Values estimated by a neural network for real and hypothetical materials.

Calculations on cubic Bi₇Te₈ [P4₃32] with ML-r²SCAN+rVV10 yield a V/N of 36 Å3/atom.

With ML-r²SCAN, we obtain for AcZr6SeCl16 [R3] a V/N of 27 Å3/atom.

With ML-r²SCAN, we obtain for triclinic Rb₂C₁₄S₃ [P1] a V/N of 16 Å3/atom.

With ML-r²SCAN, we obtain for trigonal Mo₅VCr₄ [P3m1] a V/N of 14 Å3/atom.